Calculated results with some random noise added

{"formula": "InP", "sg": "F-43m", "case": "Al migration by the interstitial mechanism, zinc-blende, charge +1", "xc": "approximate HSE06", "energy barrier for three-dimensional migration [eV]": 0.88}
{"formula": "wurtzite beryllia", "sg": "P63mc", "case": "migration of the zirconium interstitial, doubly positive", "xc": "approximate r2SCAN", "remark": "If the spin changes on the way, to 2 unpaired electrons, the barrier in r2SCAN could be as low as 1.98 eV", "migration barrier within the (0 0 1) plane [eV]": 2.58}
{"formula": "SnO", "sg": "P4/nmm", "case": "Zn migration by the interstitial mechanism, tetragonal, charge 0", "xc": "approximate r2SCAN", "migration barrier within the (0 0 1) plane [eV]": 0.15}
{"formula": "bixbyite scandium(III) oxide", "sg": "Ia-3", "case": "migration of the gold interstitial, singly negative", "xc": "approximate r2SCAN", "remark": "In r2SCAN a form with the displaced host atom further from the guest, or the host further rearranged, lies up to 0.8 eV below the lowest compact form", "energy barrier for three-dimensional migration [eV]": 1.35}
{"formula": "aluminium arsenide", "case": "diffusion of aluminum-site boron via aluminum vacancies, triply negative", "xc": "approximate HSE06", "remark": "The lowest form's or the saddle's largest moves, in the smaller cell and then in HSE06, add up to over 0.8 Å, so HSE06's value is less sure", "energy barrier for three-dimensional migration [eV]": 2.57}
{"formula": "ordered crystalline indium gallium zinc oxide", "sg": "P2/m", "case": "migration of the nitrogen interstitial, triply positive", "xc": "approximate r2SCAN", "migration energy along [0 1 0] [eV]": 1.27}
{"formula": "bixbyite indium sesquioxide", "sg": "Ia-3", "case": "diffusion of oxygen-site fluorine via oxygen vacancies, singly positive", "xc": "approximate r2SCAN", "remark": "r2SCAN's barrier changed by -0.48 eV from the smaller supercell to the larger, so it may not be converged in the cell's size; The final single points moved r2SCAN's barrier by +0.17 eV, so it depends on the k-points, or on which electronic state a run finds; At the lowest form or the saddle a carrier is only weakly bound, and spreads over much of the supercell", "energy barrier for three-dimensional migration [eV]": 1.94}
{"formula": "titanium mononitride", "case": "diffusion of titanium-site silver via titanium vacancies", "xc": "approximate r2SCAN", "energy barrier for three-dimensional migration [eV]": 3.58}
{"formula": "fluorite-type calcium difluoride", "sg": "Fm-3m", "case": "migration of the magnesium interstitial, doubly positive", "xc": "approximate r2SCAN", "energy barrier for three-dimensional migration [eV]": 2.05}
{"formula": "4H-carborundum", "sg": "P63mc", "case": "diffusion of silicon-site sulfur via silicon vacancies, doubly negative", "xc": "approximate r2SCAN", "migration barrier within the (0 0 1) plane [eV]": 5.21}
{"formula": "θ-aluminium oxide", "sg": "C2/m", "case": "diffusion of aluminum-site germanium via aluminum vacancies, doubly negative", "xc": "approximate r2SCAN", "migration energy along [0 1 0] [eV]": 2.97}
{"formula": "La2O3", "sg": "P-3m1", "case": "Fe migration by the vacancy mechanism, hexagonal, on La's site, paired with a vacancy of La, charge -3, unpaired electrons: 5", "xc": "approximate r2SCAN", "migration barrier within the (0 0 1) plane [eV]": 1.44}
{"formula": "monoclinic zirconium oxide", "sg": "P21/c", "case": "migration of the tantalum interstitial, doubly positive, unpaired electrons: 1", "xc": "approximate HSE06", "migration energy along [1 0 1] [eV]": 1.73}
{"formula": "zircon-type hafnium orthosilicate", "sg": "I41/amd", "case": "migration of the aluminum interstitial, triply positive", "xc": "approximate HSE06", "migration energy along [0 0 1] [eV]": 0.28}
{"formula": "aluminium nitride", "case": "migration of the vanadium interstitial, doubly positive, unpaired electrons: 3", "xc": "approximate r2SCAN", "remark": "r2SCAN's barrier changed by +0.47 eV from the smaller supercell to the larger, so it may not be converged in the cell's size", "migration barrier within the (0 0 1) plane [eV]": 2.69}
{"formula": "GeO2", "sg": "P42/mnm", "case": "Ta migration by the vacancy mechanism, rutile, on Ge's site, paired with a vacancy of Ge, charge -3", "xc": "approximate r2SCAN", "migration energy along [0 0 1] [eV]": 4.67}